# Neural-network predictions for real and hypothetical materials (not simulated directly)

Within ML-r2SCAN meta-GGA, tetragonal Nb3Cr2Ru (P4/mmm) is found to have a transport spin polarisation of -22 %.

orthorhombic Mn2Pd3Zn (Cmmm) was studied in ML-r2SCAN meta-GGA, where its transport spin polarisation equals 35 %.

Within ML-r2SCAN meta-GGA, tetragonal MnRu7Al2Te2 (I4/mmm) is found to have a transport spin polarisation of 6 %.

Within ML-r2SCAN meta-GGA, tetragonal VSnBi2O (I4/mmm) is found to have a transport spin polarisation of -16 %.

cubic Na2WMoO6 (Fm-3m) was studied in ML-r2SCAN meta-GGA, where its transport spin polarisation equals 13 %.

U12Ta9Sn16Pt3 (P4mm) was studied in ML-r2SCAN meta-GGA, where its transport spin polarisation equals -37 %.

Within ML-r2SCAN meta-GGA, Ni7Rh2Pt (P-1) is found to have a transport spin polarisation of 40 %.

Within ML-r2SCAN meta-GGA, triclinic ZnFe6Ni24Au (P-1) is found to have a transport spin polarisation of 84 %.

Within ML-r2SCAN meta-GGA, hexagonal Mn12Zn2P7 (P-6) is found to have a transport spin polarisation of 3 %.

Within ML-r2SCAN meta-GGA, HfCoNi2C (P4/mmm) is found to have a transport spin polarisation of 13 %.

monoclinic Na21EuIn15Rh (C2) was studied in ML-r2SCAN meta-GGA, where its transport spin polarisation equals 1 %.

Within ML-r2SCAN meta-GGA, tetragonal Ti3CuAu2 (P4/nmm) is found to have a transport spin polarisation of -7 %.

hexagonal TiVCAs (P6_3mc) was studied in ML-r2SCAN meta-GGA, where its transport spin polarisation equals -8 %.

Within ML-r2SCAN meta-GGA, hexagonal Be2Co6Ir (P-62m) is found to have a transport spin polarisation of 54 %.

tetragonal YNiGa3 (I-4m2) was studied in ML-r2SCAN meta-GGA, where its transport spin polarisation equals 19 %.

Within ML-r2SCAN meta-GGA, trigonal Hf5VZn5Ru3 (P3m1) is found to have a transport spin polarisation of -7 %.

Within ML-r2SCAN meta-GGA, tetragonal YCoPO (P4/nmm) is found to have a transport spin polarisation of 33 %.

cubic HfVPtZn (F-43m) was studied in ML-r2SCAN meta-GGA, where its transport spin polarisation equals 15 %.

Within ML-r2SCAN meta-GGA, cubic Co10AsCr3 (Fm-3m) is found to have a transport spin polarisation of 14 %.

orthorhombic Co13Ni3 (Amm2) was studied in ML-r2SCAN meta-GGA, where its transport spin polarisation equals 69 %.

hexagonal Zr2Cr3Ru (P6_3/mmc) was studied in ML-r2SCAN meta-GGA, where its transport spin polarisation equals 1 %.

triclinic Sc2CrCu2Pt7 (P-1) was studied in ML-r2SCAN meta-GGA, where its transport spin polarisation equals -5 %.

Within ML-r2SCAN meta-GGA, tetragonal Co5AlSi2 (P4/mmm) is found to have a transport spin polarisation of 88 %.

Within ML-r2SCAN meta-GGA, cubic EuB13 (Fm-3c) is found to have a transport spin polarisation of 37 %.